Mn2PbSe8Ti2V (space group Cm)
functional: ML-r2SCAN meta-GGA
me*: 1.76 m_e

Hg2Mg3Sc2Se6 (space group Cmmm)
functional: ML-r2SCAN+rVV10
me*: 0.56 m_e

Ba6Be5F10S10Sr4 (space group R3m)
functional: ML-r2SCAN+rVV10
me*: 0.92 m_e

O5Pb2Sr (space group C2)
functional: ML-r2SCAN meta-GGA
me*: 0.32 m_e

Na2CaMg3Al2S8 (space group C2/m)
functional: ML-r2SCAN meta-GGA
me*: 0.47 m_e

MgN4W2Zn (space group P-3m1)
functional: ML-r2SCAN meta-GGA
me*: 0.56 m_e

GaTh3N5 (space group P4/ncc)
functional: ML-r2SCAN meta-GGA
me*: 1.40 m_e

GdNb3O9 (space group P-1)
functional: ML-r2SCAN meta-GGA
me*: 1.82 m_e

V3O3(SeO4) (space group R3m)
functional: ML-r2SCAN+U
me*: 4.5 m_e

Li2Ga2P2Se9 (space group Pmn21)
functional: ML-r2SCAN+rVV10
me*: 1.22 m_e

Cl4MgRb2 (space group Cmmm)
functional: ML-r2SCAN+U
me*: 0.42 m_e

InRhS6Sc2 (space group P2_1/m)
functional: ML-r2SCAN+rVV10
me*: 1.24 m_e

ordered Rb0.25K0.75Te (space group Pmm2)
functional: ML-r2SCAN+rVV10
me*: 0.39 m_e

Al2MgN4Sn (space group Pmn2_1)
functional: ML-r2SCAN, without spin-orbit coupling, over all directions
me*: 0.28 m_e

CuF8HgTa (space group P-1)
functional: ML-r2SCAN meta-GGA
me*: 1.44 m_e

Cl2F8Ge3Pb (space group Pnma)
functional: ML-r2SCAN meta-GGA
me*: 1.37 m_e

RbBa2AcF8 (space group I-4m2)
functional: ML-r2SCAN meta-GGA
me*: 0.54 m_e

Al3As3K6Li3Sb7 (space group P1)
functional: ML-r2SCAN+rVV10
me*: 0.52 m_e

KO8S2Sb (space group P2_1/c)
functional: ML-r2SCAN+U
me*: 4.1 m_e

At4H4Ra3Sr (space group P4/nmm)
functional: ML-r2SCAN meta-GGA
me*: 0.43 m_e

AsF3GaH2O4Rb (space group C2/c)
functional: ML-r2SCAN meta-GGA
me*: 0.55 m_e

C5H10Cl2O2 (space group P-42m)
functional: ML-r2SCAN+rVV10
me*: 2.8 m_e

Dy3Mn2O14Sb3 (space group R-3m)
functional: ML-r2SCAN+U
me*: 0.39 m_e

FeO10Ra2Sc2U (space group P-1)
functional: ML-r2SCAN+U
me*: 16.8 m_e